Machine-learning estimates, not calculations

ZnS (space group F-43m), +2 state of mobile interstitial Pd, zinc-blende by ML-r2SCAN → activation energy for migration 0.84 eV
B1 MgO, C in place of one O atom next to a Cr interstitial by surrogate HSE06 → energy gain upon C_O(+1) + Cr_i(+2) → C_O–Cr_i(+3) 1.24 eV
α-quartz SiO2, selenium in place of one oxygen atom next to tellurium at an oxygen site by estimated HSE06 → binding energy of the +3 complex 0.4 eV
SiGe, ordered as zinc blende (the real alloy is random), B_Si substitution paired with scandium substituting for germanium by ML-predicted HSE06 (remark: shallow levels aren't counted) → location of ε(-1/-2) above the valence band edge 0.35 eV
wurtzite AlN, substitutional Fe on the Al site next to a single Sc atom replacing Al by ML-HSE06 → binding energy (positive if they attract) (Fe_Al(-1) + Sc_Al(0) → Fe_Al–Sc_Al(-1)) 0.16 eV
silicon, Pt replacing a Si atom paired with a Si_i interstitial by ML-estimated HSE06 → binding energy for Pt_Si(0) + Si_i(+1) → Pt_Si–Si_i(+1) 2.32 eV
Al2O3 (space group R-3c), P migration by the interstitial mechanism, corundum, charge +1 by ML-estimated r2SCAN → activation energy for migration 1.88 eV
molybdenite (MoS2) (space group P63/mmc), S vacancy paired with a Be atom at an interstitial site by ML-predicted HSE06 → binding energy of the neutral pair 2.86 eV